Rough figures, taken from calculations and perturbed at random.

The approximate DFT-r2SCAN lowest obtained energy ΔE_min at 4.76 Å defect spacing and charge -2, measured from the closest-pair configuration for N on O's site next to N on O's site in rutile SnO2 (P42/mnm) is about 0.11 eV.
Within approximate DFT-r2SCAN, the lowest obtained energy ΔE_min at 5.07 Å defect spacing and charge +2, measured from the closest-pair configuration for Al on Zn's site next to Cl on Te's site in ZnTe (F-43m) (remark: Al_Zn–Cl_Te can rearrange into a lower defect) comes to 0.33 eV.
For a complex of a N dopant on an O site and a N dopant on an O site in wurtzite ZnO, approximate DFT-HSE06 gives the metastable acceptor level (0/−) below Ec as about 1.9 eV.
Turning to the Si–vacancy pair moving on the Ga sublattice in β-Ga2O3 (C2/m, #12, doubly negative) (remark: r2SCAN's barrier changed by +0.40 eV from the smaller supercell to the larger, so it may not be converged in the cell's size), the approximate DFT-HSE06 (1 0 0) in-plane migration barrier amounts to about 2.9 eV.
This section concerns La on Hf's site next to a vacancy of O in monoclinic HfO2 (P21/c), whose lowest obtained energy ΔE_min at 4.52 Å defect spacing and charge +1, measured from the closest-pair configuration in approximate DFT-r2SCAN is 0.91 eV.
For the n-SBH for Sb(0001) on BeO(10−10) (wurtzite structure), the approximate r2SCAN+rVV10 with HSE06 band edges value is 5.30 eV.
At the approximate DFT-r2SCAN level, the E(impurity at interface) − E(impurity in bulk Si) for interstitial fluorine at the interface of germanium grown on (001)-oriented silicon (0.84 x 10^14 cm^-2) is about -0.3 eV.
Estimated 3D migration barrier for diffusion of interstitial Cu in bixbyite In2O3 (Ia-3, #206, doubly positive, unpaired electrons: 1) (approximate DFT-r2SCAN): about 0.67 eV.
For the GaP/Si(001) heterojunction with Sn replacing an interfacial Si atom (1.69 x 10^14 cm^-2), the approximate DFT-HSE06 band line-up shift (GaP minus Si) is 0.04 eV.
